Estimates for ideal, clean interfaces

estimated r²SCAN+rVV10 gives Fd-3m HfW2(110) on Im-3m Nb(110) a work of separation of 4.67 J/m². estimated r²SCAN+rVV10 predicts that the Pm$\bar{3}$m TbHg(100)/P$\bar{6}$2m TaN(10$\bar{1}$0) interface has a work of separation of 3.97 J/m². estimated r²SCAN+rVV10 predicts that the P6$_3$/mmc AuSn(10$\bar{1}$0)/Pmmn Cu$_3$Ge(100) interface has a work of separation of 1.57 J/m². estimated r²SCAN+rVV10 gives the Fd$\bar{3}$m YNi$_2$(100)/P4$_2$/mnm TaO$_2$(100) interface a work of separation of 2.48 J/m². estimated r²SCAN+rVV10 gives the P$\bar{6}$2m NaO(10$\bar{1}$0)/P4$_2$/mnm GeO$_2$(110) interface a work of separation of 2.01 J/m². estimated r²SCAN+rVV10 gives the Cmcm ScGe(111)/I4/mcm Fe$_2$B(101) interface a work of separation of 2.84 J/m². estimated r²SCAN+rVV10 gives the Fm$\bar{3}$m Rb$_2$PbCl$_6$(110)/P$\bar{3}$m1 Pr$_2$O$_2$Se(0001) interface a work of separation of 0.95 J/m². estimated r²SCAN+rVV10 predicts that the Cmcm NiB(111)/P$\bar{6}$m2 InSe(0001) interface (remark: this method failed a lab check: work of separation) has a work of separation of 0.34 J/m². estimated r²SCAN+rVV10 predicts that the Im$\bar{3}$m Nb(110)/P4/nmm LaOF(101) interface (remark: this method failed a lab check: work of separation) has a work of separation of 1.22 J/m². estimated r²SCAN+rVV10 predicts that the Ta(110)/YAlO$_3$(010) interface (remark: this method failed a lab check: a work of adhesion's change between two substrates) has a work of separation of 2.85 J/m². estimated r²SCAN+rVV10 predicts that the Pnma Sr$_3$SiO(100)/F$\bar{4}$3m SiGe(110) interface has a work of separation of 1.48 J/m². estimated r²SCAN+rVV10 gives P63/mmc Ti2AlC(0001) on P-4m2 AlGaAs2(100) [zincblende (110)] (remark: this method failed a lab check: work of separation) a work of separation of 3.03 J/m². estimated r²SCAN+rVV10 predicts that the P4$_2$/m La$_2$Pd$_2$O$_5$(100)/P2$_1$2$_1$2$_1$ BaSiO$_3$(001) interface has a work of separation of 0.94 J/m². estimated r²SCAN+rVV10 predicts that P42/nmc Nb4O5(100) on P63/mmc Pt2Si3(10-10) has a work of separation of 2.71 J/m². estimated r²SCAN+rVV10 predicts that the I$\bar{4}$2d CuBS$_2$(101)/Fm$\bar{3}$m MgS(100) interface has a work of separation of 0.6 J/m². estimated r²SCAN+rVV10 predicts that the P6$_3$mc InN(10$\bar{1}$0)/I4/mmm RbAgO(110) interface has a work of separation of 0.85 J/m². estimated r²SCAN+rVV10 predicts that CoAl(110) on La-ended La2SiO5(010) (X1 oxyorthosilicate structure) (remark: this method failed a lab check: a work of adhesion's change between two substrates) has a work of separation of 1.16 J/m². estimated r²SCAN+rVV10 gives the Re(0001)/TaB(111) interface (remark: this method has passed no lab check, and failed one on pairs that react) a work of separation of 5.12 J/m². estimated r²SCAN+rVV10 gives the P6/mmm TiB$_2$(10$\bar{1}$1)/P4$_2$/mnm CoF$_2$(100) interface (remark: this method failed a lab check: work of separation) a work of separation of 1.46 J/m². estimated r²SCAN+rVV10 predicts that the Pnma Cr$_3$C(010)/P2$_1$3 CoSi(111) interface has a work of separation of 5.2 J/m². estimated r²SCAN+rVV10 predicts that the P2$_1$/m TiS$_3$(10$\bar{1}$)/R$\bar{3}$m YOF(0001) interface has a work of separation of 0.32 J/m². estimated r²SCAN+rVV10 predicts that the I4/mcm KN$_3$(001)/Fm$\bar{3}$m PbS(100) interface has a work of separation of 0.33 J/m². estimated r²SCAN+rVV10 gives the I4/mcm CuAl$_2$(211)/P$\bar{3}$m1 Sc$_2$C(0001) interface a work of separation of 2.84 J/m². estimated r²SCAN+rVV10 gives the Cr(110)/B-terminated Ta$_2$B(001) interface (remark: this method has passed no lab check, and failed one on pairs that react) a work of separation of 4.75 J/m².